Approximate values from a learned model for known or invented materials:

Calculations on the Ca5Au2/Si (110) contact, with segregated Mg with ML-r2SCAN with HSE06 band edges (remark: this method failed a lab check) yield an n-type Schottky barrier of 0.53 eV.
With ML-r2SCAN with HSE06 band edges, we obtain for the PdSb2/N-terminated diamond (110) contact (remark: this method failed a lab check) an n-type Schottky barrier of 2.27 eV.
With ML-r2SCAN with HSE06 band edges, we obtain for the Nb4N5/InGaAs2 (001) contact (remark: this method failed a lab check) an n-type Schottky barrier of 0.03 eV.
Calculations on Mg2La on 3C-SiC(001) with ML-r2SCAN with HSE06 band edges (remark: this method failed a lab check) yield an n-type Schottky barrier of 0.36 eV.
Calculations on the Zn/β-Ga2O3 (-201) contact with ML-r2SCAN with HSE06 band edges (remark: this method failed a lab check) yield an n-type Schottky barrier of 0.23 eV.
Calculations on the NbAl3/AlN (10-10) contact with ML-r2SCAN with HSE06 band edges (remark: this method failed a lab check) yield an n-type Schottky barrier of 2.50 eV.
Calculations on the HfC/AlAs (110) contact with ML-r2SCAN with HSE06 band edges (remark: this method failed a lab check) yield an n-type Schottky barrier of 0.65 eV.
Calculations on the Gd3Si5/β-Ga2O3 (100) contact with ML-r2SCAN with HSE06 band edges (remark: this method failed a lab check; 4f levels left out) yield an n-type Schottky barrier of 0.08 eV.
Calculations on YCu2 on Ge(111) with ML-r2SCAN with HSE06 band edges (remark: this method failed a lab check) yield an n-type Schottky barrier of 0.35 eV.
With ML-r2SCAN with HSE06 band edges, we obtain for the Zr2Si/β-Ga2O3 (100) contact (remark: this method failed a lab check) an n-type Schottky barrier of 0.12 eV.
With ML-r2SCAN with HSE06 band edges, we obtain for the PdSb/CdTe (001) contact (remark: this method failed a lab check) an n-type Schottky barrier of 0.49 eV.
Calculations on Zr5Ge3 on Si(001) with ML-r2SCAN with HSE06 band edges (remark: this method failed a lab check) yield an n-type Schottky barrier of 0.26 eV.
With ML-r2SCAN with HSE06 band edges, we obtain for the YPt2/c-BN (110) contact (remark: this method failed a lab check) an n-type Schottky barrier of 2.53 eV.
With ML-r2SCAN with HSE06 band edges, we obtain for CuTe on InGaAs2(110) (remark: this method failed a lab check) an n-type Schottky barrier of 0.04 eV.
With ML-r2SCAN with HSE06 band edges, we obtain for the NiB/O-terminated diamond (001) contact (remark: this method failed a lab check) an n-type Schottky barrier of 3.11 eV.
Calculations on the NbO/H-terminated diamond (001) contact with ML-r2SCAN with HSE06 band edges (remark: this method failed a lab check) yield an n-type Schottky barrier of 4.74 eV.